C<sub>8</sub>H<sub>6</sub>IF<sub>3</sub>N<sub>2</sub>O<sub>4</sub> (P-1)
functional: ML-r²SCAN+rVV10
effective mass of a hole (m*<sub>h</sub>): 9.6 m₀